Estimates, from a fitted model

# ML-estimated lattice parameter [Å]; ML-estimated Young's modulus E [GPa]; ML-estimated volume per atom [Å³]; ML-estimated highest phonon frequency [cm⁻¹]
tetragonal Sr2HoTaO6 (I4/m) 6.08, 194, 14.06, 814
ZnCo2NiSn2 (I-42d) 6.03, 173, 15.35, 282
cubic AgGd4Tl (F-43m) 9.7, 60, 28.3, 140
rhombohedral Fe0.73Co0.27ZrO3 (R-3) 6.04, 169, 11.50, 717
hexagonal Rb2Mn3C12O18 (P6/mmm) 7.8, 54, 12.84, 1722
tetragonal RbK2V2F7 (I4/mmm) 5.07, 65, 15.72, 503
tetragonal Nb2MgSi2 (P4/mbm) 6.9, 244, 16.20, 480
cubic Br6Cs2LiTl (Fm-3m) 10.2, 17.0, 34.9, 221